A fitted model's guesses.

## Ba2Ga5Ge5 (Imma)
ML-r²SCAN results
predicted E_gap: 0.00 eV

## SrCu12 (I4/mmm)
ML-r²SCAN results
predicted E_gap: 0.00 eV

## AmSe2Cl2 (C2/m)
ML-r2SCAN+rVV10 results
predicted E_gap: 0.04 eV

## Th4AuAs3 (R-3m)
ML-r2SCAN+rVV10 results
predicted E_gap: 0.00 eV

## Cs2NpO2Br4 (P2_1/c)
ML-r2SCAN+rVV10 results
predicted E_gap: 1.55 eV

## In4Nb7Mo5O24 (P2_1/m)
ML-r²SCAN results
predicted E_gap: 0.00 eV

## BaNiRuGe2 (P1)
ML-r²SCAN results
predicted E_gap: 0.00 eV

## Be4GeN4 (P42/nmc)
ML-r²SCAN results
predicted E_gap: 3.59 eV